Estimates, from a fitted model

For each compound: ML-estimated elastic constant C11 [GPa]; ML-estimated formation energy [eV/atom]; ML-estimated average atomic volume [Å³]; ML-estimated isotropic shear modulus [GPa]; ML-estimated bulk modulus B [GPa]
Ga0.03Si0.97, 144, -0.02, 20.5, 54, 89
TaN0.6953Ga0.2318, 449, -0.94, 12.27, 130, 291
CsSm3F10 [Fm-3m], 115, -4.22, 15.81, 31.7, 64
AgRb2SbCl6 [#225], 41.4, -1.45, 30.0, 8.7, 25.3
Co0.0222Zn0.7178Fe0.18Mg0.08Al2O4, 289, -3.05, 9.57, 103, 212
Mg2LuB2C, 298, -0.46, 12.78, 97, 122
AlCrPd, 217, -0.43, 14.38, 59, 136
Pt0.12Ru0.88 [#194], 547, -0.02, 13.75, 177, 312
AuW8Ta, 483, 0.06, 16.08, 124, 304
TlCoF3, 129, -2.13, 14.18, 35.0, 77
K2SBr6, 22.7, -0.91, 30.6, 7.8, 16.4
MoC, 618, -0.19, 10.25, 238, 351
VGaO4, 223, -2.29, 11.91, 54, 111
CsTaO3, 160, -2.87, 17.42, 40.2, 65
C0.9B0.1 [#227], 912, 0.03, 6.00, 419, 392
Ru2Eu2GeTe2O13, 164, -1.91, 13.46, 41.5, 86
AlFe2, 248, -0.21, 12.28, 76, 140
BaY3AuO7, 220, -3.09, 14.15, 66, 136
SnCaF6, 35.7, -3.30, 17.77, 14.9, 11.2
Nd0.95Tb0.05 [#229], 52, -0.03, 34.4, 16.2, 32.7
MoNbMn [#229], 329, -0.10, 15.07, 88, 207
TiC0.05B1.92, 650, -1.08, 8.54, 261, 252
Ce0.25Hf0.75, 111, -0.06, 24.8, 36.3, 77
BaNaF3, 101, -3.71, 15.58, 30.8, 55